At the ML-r²SCAN level, CsLuO$_{7}$P$_{2}$ [P2$_{1}$/c, no. 14] shows an ε$_{s}$ of 7.1. At the ML-r²SCAN level, GeNaSe$_{5}$Sr$_{5}$ [Amm2, no. 38] shows an ε$_{s}$ of 12.1.